Machine-learning estimates, not calculations

According to surrogate HSE06, the palladium-nitrogen pair (Pd_Si–N_i) in Si (silicon) has an E_bind (positive if bound) for Fermi energy at the valence band edge of 0.87 eV. At the surrogate HSE06 level, the titanium-sulfur pair (Ti_Mo–S_i) in 2H-molybdenum disulfide (remark: shallow levels aren't counted) shows an E(0/2−) - E_VBM of 1.1 eV. According to ML-estimated HSE06, the iron-potassium pair (Fe_Ga–K_i) in GaN (gallium nitride) has an E_bind (positive if bound) for neutral pair from neutral constituents of 1.25 eV. At the ML-predicted HSE06 level, Re on Hf's site next to a vacancy of O in HfO2 (Pca21) (remark: shallow levels aren't counted) shows an E(5−/7−) - E_VBM of 6 eV. At the ML-estimated HSE06 level, the silver-tellurium pair (Ag_Ga–Te_As) in GaAs (gallium arsenide) (remark: shallow levels aren't counted) shows an E(0/1−) - E_VBM of 0.3 eV. At the ML-predicted HSE06 level, the magnesium-iron pair (Mg_In–Fe_i) in InGaZnO4 (IGZO) (P2/m) (an ordered alloy) shows an E_bind (positive if bound) for neutral pair from neutral constituents of 3.06 eV. According to ML-estimated HSE06, the hafnium-selenium pair (Hf_Zr–Se_O) in monoclinic zirconia (P2_1/c) has an E_bind (positive if bound) for Hf_Zr⁰ + Se_O⁴⁺ ⇌ (Hf_Zr-Se_O)⁴⁺ of 0.05 eV. According to surrogate HSE06, the bismuth-chlorine pair (Bi_Si–Cl_C) in 4H-silicon carbide has an E_bind (positive if bound) for Bi_Si¹⁻ + Cl_C⁰ ⇌ (Bi_Si-Cl_C)¹⁻ of 1.34 eV.